Estimated by a model fitted to DFT

When interstitial Pd diffusion in Ge (Fd-3m) (diamond-cubic, charge +2) is calculated with ML-HSE06, the kinetic barrier to long-range diffusion is 0.52 eV.
When the first-neighbour pair formed by In occupying one Ga site and interstitial Fe in wurtzite GaN (P63mc) is calculated with ML-estimated HSE06, the binding energy, neutral complex from neutral partners is 0.1 eV.
When interstitial Co paired with F at a site normally held by O at nearest-neighbour distance in monoclinic ZrO2 is calculated with ML-HSE06, the binding energy (attraction positive) for F_O(+1) + Co_i(0) → F_O–Co_i(+1) is 0.1 eV.
When N occupying one O site in the first coordination shell of Re occupying one Hf site in polar orthorhombic HfO2 is calculated with ML-HSE06, the energy released by the reaction N_O(+3) + Re_Hf(+3) → N_O–Re_Hf(+6) is -1.05 eV.
When Zr_i in the +4 charge state in zinc-blende ZnTe is calculated with ML-HSE06, the migration energy is 1.75 eV.
We ran estimated HSE06 on a single Be interstitial next to As occupying one Si site in α-quartz SiO2 and found that its binding energy of the complex formed via As_Si(+1) + Be_i(+2) → As_Si–Be_i(+3) is -2.18 eV.
When Re on the Al site paired with a Al vacancy with charge -2 in AlN (P63mc) (wurtzite) is calculated with surrogate HSE06, the activation energy for migration is 2.92 eV.
When substitutional Re on the Al sublattice next to a F interstitial in α-Al2O3 is calculated with ML-estimated HSE06, the energy released by the reaction Re_Al(-2) + F_i(-1) → Re_Al–F_i(-3) is -0.27 eV.
When the first-neighbour pair formed by a single W atom replacing In and the P_O substitutional defect in bixbyite In2O3 (Ia-3) is calculated with estimated HSE06, the binding energy associated with P_O(+1) + W_In(+3) → P_O–W_In(+4) is -0.49 eV.
When vacancy-assisted As on Ti sites (with V_Ti) in TiN (Fm-3m) (rock-salt) is calculated with estimated r2SCAN, the migration energy is 3.35 eV.
When the Pt-on-Si substitution and an extra Mn atom between lattice sites side by side in silicon is calculated with ML-predicted HSE06, the complex binding energy, Pt_Si(0) + Mn_i(+2) → Pt_Si–Mn_i(+2) is 0.9 eV.
When Lu on B's site next to Nb on B's site in bulk hexagonal BN is calculated with ML-HSE06 (remark: shallow levels aren't counted), the -1/-2 ionization level above the VBM is 5.24 eV.
We ran surrogate HSE on a B atom occupying a Zn lattice site complexed with interstitial vanadium in ZnO (zinc oxide) and found that its binding energy (positive if they attract) (B_Zn(+1) + vanadium_i(+2) → B_Zn–vanadium_i(+3)) is -0.25 eV.
When the Sb_Si-Ta_Si complex in β-Si3N4 (P63/m) is calculated with ML-predicted HSE06 (remark: shallow levels aren't counted), the ε(-2/-4) above the valence band maximum is 5.61 eV.
When Re on the C sublattice paired with S on the C sublattice at nearest-neighbour distance in 4H-SiC (P63mc) is calculated with surrogate HSE06 (remark: shallow levels aren't counted), the transition level above valence band (+3/+2) is 1.67 eV.
We ran ML-r2SCAN on Sn_int in the +2 charge state in TiO2 (I41/amd) (anatase) and found that its rate-limiting migration barrier is 1.21 eV.